ML estimates for possibly hypothetical materials

[ML-r2SCAN+rVV10] amorphous La57Ag43 oxide (remark: a learned potential made the glass): density = 6.7 g/cm³